Surrogate-model predictions

Crystal  Theory  Remark  Work of separation [J/m²]
TaB (010) deposited on LuPd (110)  ML-estimated r2SCAN+rVV10  -  3.69
Cmc21 Ag5SbS4(110) on Fm-3m LiCl(100)  ML-estimated r2SCAN+rVV10  -  0.2
Au (001)–MoN (10−11) interface  ML-estimated r2SCAN+rVV10  this method has passed no lab check, and failed one on pairs that react  2.55
CdP₂ (100) deposited on RbSmO₂ (10-14)  ML-estimated r2SCAN+rVV10  -  0.68
Fm-3m Co(110) on P4/nmm Ba2OTe(001)  ML-estimated r2SCAN+rVV10  this method failed a lab check: work of separation  0.84
NbGa₃ (001) deposited on Mo₂GaC (0001)  ML-estimated r2SCAN+rVV10  -  4.78
Pm-3m MgAu(100) on P63/m Nb3Se4(10-10)  ML-estimated r2SCAN+rVV10  -  1.36
cubic C (111) deposited on MgF₂ (100)  ML-estimated r2SCAN+rVV10  -  1.14
IrO₂ (101) deposited on NaBr (110)  ML-estimated r2SCAN+rVV10  this method failed a lab check: work of separation  0.78
NiAl (110)–Y₂Si₂O₇ (110) interface  ML-estimated r2SCAN+rVV10  this method failed a lab check: a work of adhesion's change between two substrates  0.98
TiSi₂ (001) [Cmcm] deposited on Ti₂InN (0001)  ML-estimated r2SCAN+rVV10  -  4.3
NiSb₂ (010) deposited on Cr₅B₃ (101)  ML-estimated r2SCAN+rVV10  -  2.68